Compound; Space group; Theory; Result
Sn₃Mo₄Rh₂Se₃; #11; ML-r2SCAN; Poisson ratio (ν) 0.305
NbAlRuPt; Pmmm; ML-r2SCAN; resistivity × MFP along the best axis 8.8 ×10⁻¹⁶ Ω m²
TiGa2Si7Ru2Rh4; P1; ML-r2SCAN; cohesive energy (E_coh) 5.48 eV per atom
MgZn₂As₂; #164; ML-r2SCAN; Debye temp. 309 K